Approximate values from a learned model for real and hypothetical materials.

Compound, Space group, Method, Imaginary part of the dielectric constant due to interband transitions at 3 eV
InHf2P2, P4/mbm, ML-r²SCAN, 16.5
orthorhombic Cu5Fe6Ta3Mg, C222_1, ML-r²SCAN, 17.8
orthorhombic BaSc2B2, Cmmm, ML-r²SCAN, 7.18
monoclinic Mg7Pt3, C2/m, ML-r²SCAN, 7.8
tetragonal Ge4ZrAu, P4/mmm, ML-r²SCAN, 18.8
orthorhombic PdIrW2, Pmm2, ML-r²SCAN, 25.9
tetragonal ZrCa2, P4/nmm, ML-r²SCAN, 4.61
orthorhombic Pt3Fe2NbHf2, Pmma, ML-r²SCAN, 17.4
tetragonal Rh5FeMn2, I4/mmm, ML-r²SCAN, 19.3
rhombohedral Cr3Al2MnSe8, R-3m, ML-r²SCAN, 6.33
Pd2Al, I4/mmm, ML-r²SCAN, 7.34
La4PdGa12, Im-3m, ML-r²SCAN, 11.5
rhombohedral VPtSe2, R-3m, ML-r²SCAN, 10.5
orthorhombic WMnCs2N4, Pmma, ML-r²SCAN, 3.95
tetragonal AlGa2Zr2, P4/m, ML-r²SCAN, 16.1
rhombohedral AuAgRh2La4, R-3m, ML-r²SCAN, 11.6